Machine-learning estimates for materials that may not exist

When trigonal LaCeO3 (lanthanum cerium oxide) (P3m1) (temperature: 300) is calculated with ML-DFT (r2SCAN), the mean lattice thermal conductivity with one isotope of each element at 300 K by the Boltzmann equation in r2SCAN is 3.7 W/(m K).
We ran an ML model of a learned potential on non-crystalline 81.5SiO2·12.7WO3·5.8La2O3 and found that its density is 3.00 g/cm³.
When the (102) surface of Hf7V8GaBi7Pt (P4/mmm) is calculated with ML-r2SCAN+rVV10, the work function is 3.99 eV.
When Be on B's site in BaSr3Mg4B8S20 (P21/c) is calculated with ML-r2SCAN with HSE06 band edges (remark: further charges may be stable), the transition level above valence band (0/-1) is 0.84 eV.